Estimated by a model fitted to DFT

When the nearest-neighbour configuration of the O_i defect and one Lu atom in place of a host Hf atom in monoclinic HfO2 is calculated with surrogate HSE06, the fixed-charge binding energy for Lu_Hf(-1) + O_i(+2) → Lu_Hf–O_i(+1) is 0.91 eV.
We ran ML-HSE06 on a Cr_i interstitial beside Ti in place of one Si atom in diamond cubic Si and found that its complex binding energy with E_F at mid-gap is 0.34 eV.
We ran estimated HSE06 on a complex of Mg on the Al sublattice and the Na_i defect at nearest-neighbour separation in α-Al2O3 (space group R-3c) and found that its binding energy (positive if they attract) (Mg_Al(-1) + Na_i(+1) → Mg_Al–Na_i(0)) is 0.6 eV.
When an As atom occupying a N site next to Mo at a Ga site in wurtzite GaN is calculated with estimated HSE06, the complex binding energy, As_N(0) + Mo_Ga(+3) → As_N–Mo_Ga(+3) is 0.36 eV.